Task: estimate the ML-r2SCAN meta-GGA result for VCrRh$_{2}$ in P4/mmm, no. 123.
Answer: longitudinal sound speed 6.13 km/s

Task: estimate the ML-r2SCAN meta-GGA result for Cr$_{5}$Te$_{4}$ in I4/m, no. 87.
Answer: highest plasma frequency 2.50 eV

Task: estimate the ML-r2SCAN meta-GGA result for Ti$_{4}$Mo in P4/mmm, no. 123.
Answer: density 5.67 g/cm³

Q: What does ML-r2SCAN meta-GGA give for B$_{5}$Ta$_{4}$O$_{15}$ in P$\bar{3}$m1, no. 164?
A: The reflectance below the gap is 0.144.

Task: estimate the ML-r2SCAN meta-GGA result for Ni$_{2}$Ge$_{3}$ in C2/c, no. 15.
Answer: largest spin moment within a sphere 0.34 μB

Task: estimate the ML-r2SCAN meta-GGA result for Hf$_{4}$CuN$_{2}$ in Cmcm, no. 63.
Answer: net magnetic moment 0.000 μB per atom

Task: estimate the ML-r2SCAN meta-GGA result for NiAuSn in F$\bar{4}$3m, no. 216.
Answer: wavelength (dip in reflectance) 567 nm

Task: estimate the ML-r2SCAN meta-GGA result for Ta$_{2}$ThN$_{2}$ in R$\bar{3}$m, no. 166.
Answer: interband ε2 (1.5 eV) 23.2